# Approximate values from a learned model (not calculations)

Calculations on Fm-3m Co2MnGa(110) on I41md TaAs(001), fit 3 with ML-r2SCAN+rVV10 (remark: this method failed a lab check) yield a work per unit area to separate the interface into two free surfaces of 4.63 J/m^2.